ML-r²SCAN+rVV10 gives TiSi2(010) [Fddd] on hexagonal SrIn2P2(0001) a smallest cross-interface atomic separation of 2.59 Å. ML-r²SCAN+rVV10 predicts that orthorhombic BaPd(010) on hexagonal GaN(10-10), fit 2 has a smallest cross-interface atomic separation of 2.52 Å. ML-r²SCAN+rVV10 gives trigonal Ag2BaS2(0001) on SiO2(101) [P41212] a smallest cross-interface atomic separation of 2.17 Å. ML-r²SCAN+rVV10 gives cubic Co2MnSi(110) on tetragonal ZnGeAs2(110) a smallest cross-interface atomic separation of 2.30 Å. ML-r²SCAN+rVV10 gives cubic SrF2(111) on tetragonal Ba2ZrS4(001), fit 2 a smallest cross-interface atomic separation of 2.65 Å. ML-r²SCAN+rVV10 predicts that cubic Mg3NF3(100) on W(100) [Pm-3n] has a smallest cross-interface atomic separation of 2.10 Å. ML-r²SCAN+rVV10 predicts that trigonal Ta2C(0001) on tetragonal ZrO2(001) has a smallest cross-interface atomic separation of 2.07 Å. ML-r²SCAN+rVV10 gives cubic CoSi2(111) on monoclinic Ga2O3(100) a smallest cross-interface atomic separation of 1.75 Å. ML-r²SCAN+rVV10 gives cubic CaS(100) on orthorhombic SrHfO3(001), fit 2 a smallest cross-interface atomic separation of 2.30 Å. ML-r²SCAN+rVV10 gives monoclinic CuAl(10-1) on hexagonal BN(0001) a smallest cross-interface atomic separation of 3.10 Å. ML-r²SCAN+rVV10 predicts that orthorhombic Sr2Sn(001) on orthorhombic ZrSi2(010) has a smallest cross-interface atomic separation of 2.82 Å. ML-r²SCAN+rVV10 predicts that Im-3m V(110) on Pm-3m SrTiO3(100), fit 4 has a smallest cross-interface atomic separation of 1.98 Å. ML-r²SCAN+rVV10 predicts that trigonal Sc2C(01-11) on tetragonal MgH2(110) has a smallest cross-interface atomic separation of 2.01 Å. ML-r²SCAN+rVV10 gives orthorhombic GeSe(100) on cubic InP(100) a smallest cross-interface atomic separation of 2.42 Å. ML-r²SCAN+rVV10 gives orthorhombic MgB4(101) on tetragonal Ca4P2O(110) a smallest cross-interface atomic separation of 2.11 Å. ML-r²SCAN+rVV10 predicts that Fd-3m Ti2C(111) on P6/mmm ThIr5(0001) has a smallest cross-interface atomic separation of 2.36 Å. ML-r²SCAN+rVV10 gives tetragonal Cs2HgO2(001) on orthorhombic OsP2(101) a smallest cross-interface atomic separation of 3.31 Å. ML-r²SCAN+rVV10 predicts that orthorhombic PtGeSe(010) on orthorhombic RuGa2(001) has a smallest cross-interface atomic separation of 2.47 Å. ML-r²SCAN+rVV10 gives hexagonal SrP(10-10) on hexagonal WSe2(0001) a smallest cross-interface atomic separation of 3.10 Å. ML-r²SCAN+rVV10 gives cubic V3Sb(100) on cubic CsPbF3(110) a smallest cross-interface atomic separation of 1.84 Å. ML-r²SCAN+rVV10 predicts that hexagonal Ta2GaC(0001) on cubic Tl2PtCl6(111) has a smallest cross-interface atomic separation of 2.48 Å. ML-r²SCAN+rVV10 gives cubic ZrRu(110) on hexagonal Ni3N(11-21) a smallest cross-interface atomic separation of 2.30 Å. ML-r²SCAN+rVV10 predicts that tetragonal AgInS2(103) on tetragonal V8N(210) has a smallest cross-interface atomic separation of 2.29 Å. ML-r²SCAN+rVV10 gives cubic BaTe(100) on orthorhombic Sr2Nb2O7(010) a smallest cross-interface atomic separation of 2.75 Å.